* zinc metagermanate (ZnGeO₃) [#161], lithium on the zinc site (Li_Zn): ML-r2SCAN with HSE06 band edges (remark: further charges may be stable) transition level above valence band (0/-1) 0.74 eV